Surrogate-model predictions

The Ni-on-Hf substitution in the first coordination shell of Mg occupying one Hf site in monoclinic HfO2 was studied in ML-predicted HSE06 (remark: shallow levels aren't counted), where its thermodynamic charge transition level (-1/-2) from the valence band equals 1.71 eV.